Surrogate-model predictions

| crystal | symmetry | case | functional | remark | result |
|---|---|---|---|---|---|
| β-Ga2O3 | C2/m | N on O's site next to Na on Ga's site | ML-estimated HSE06 | shallow levels aren't counted | transition level below conduction band (-1/-2) 1.44 eV |
| wurtzite AlN | - | Sc(Al)-Na(i) complex | ML-estimated HSE06 | shallow levels aren't counted | transition level below conduction band (+1/-1) 0.39 eV |